Estimated by a model fitted to DFT

{"compound": "Fd-3m NdMg2(111) on Fd-3m TiW(100) [bcc (100)]", "method": "ML-estimated r2SCAN+rVV10", "interface separation energy [J/m^2]": 2.63}
{"compound": "P6/mmm LaCu2(10-11) on P63/mmc LaSeF(10-12)", "method": "ML-estimated r2SCAN+rVV10", "remark": "this method failed a lab check: work of separation", "interface separation energy [J/m^2]": 1.53}
{"compound": "Sb2Te (0001)/NaN3 (01-12) junction", "method": "ML-estimated r2SCAN+rVV10", "remark": "this method failed a lab check: work of separation", "interface separation energy [J/m^2]": 0.23}
{"compound": "Mn2Au (110)/TaB2 (10-11) junction", "method": "ML-estimated r2SCAN+rVV10", "interface separation energy [J/m^2]": 2.91}
{"compound": "P21/m Nb2Se3(10-1) on P-3m1 Ba3MgNb2O9(11-20)", "method": "ML-estimated r2SCAN+rVV10", "remark": "this method failed a lab check: work of separation", "interface separation energy [J/m^2]": 0.94}
{"compound": "MoSi2 (110)/Pr (0001) junction", "method": "ML-estimated r2SCAN+rVV10", "interface separation energy [J/m^2]": 3.02}
{"compound": "Fm-3m LaTe(100) on Pm-3m TbMg(111)", "method": "ML-estimated r2SCAN+rVV10", "interface separation energy [J/m^2]": 1.17}
{"compound": "c-BN (110)/As2Se3 (010) junction", "method": "ML-estimated r2SCAN+rVV10", "interface separation energy [J/m^2]": 0.34}
{"compound": "NiS (02-21)/BaWO4 (001) junction", "method": "ML-estimated r2SCAN+rVV10", "remark": "this method failed a lab check: work of separation", "interface separation energy [J/m^2]": 0.44}
{"compound": "GeSe (100)/NbRuSb (110) junction", "method": "ML-estimated r2SCAN+rVV10", "interface separation energy [J/m^2]": 1.32}
{"compound": "P-3m1 Zr5Te6(10-10) on Immm Sr2PdO3(001)", "method": "ML-estimated r2SCAN+rVV10", "remark": "this method failed a lab check: work of separation", "interface separation energy [J/m^2]": 0.39}
{"compound": "ZrIr3 (110)/Ta2AlC (0001) junction", "method": "ML-estimated r2SCAN+rVV10", "interface separation energy [J/m^2]": 6.4}
{"compound": "LaPb3 (100)/BaGeF6 (10-10) junction", "method": "ML-estimated r2SCAN+rVV10", "remark": "this method failed a lab check: work of separation", "interface separation energy [J/m^2]": 0.67}
{"compound": "Cu (001) in contact with orthorhombic perovskite-type LaGaO3 (010)", "method": "ML-estimated r2SCAN+rVV10", "remark": "this method failed a lab check: a work of adhesion's change between two substrates", "work of interfacial separation per unit area [J/m^2]": 1.93}
{"compound": "LaRh (111)/Ti3Al (10-10) junction", "method": "ML-estimated r2SCAN+rVV10", "interface separation energy [J/m^2]": 3.03}
{"compound": "TaSi2 (10-10)/NbIr3 (100) junction", "method": "ML-estimated r2SCAN+rVV10", "interface separation energy [J/m^2]": 5.05}